Surrogate-model predictions

Crystal	Symmetry	Case	Functional	Result
SiC	-	vacancy-mediated Cu_Si (V_Si partner) in charge state +1, 3C	estimated r2SCAN	migration barrier 4.38 eV
Ge	Fd-3m	-1 state of the interstitial P atom, diamond-cubic	estimated r2SCAN	migration energy 0.63 eV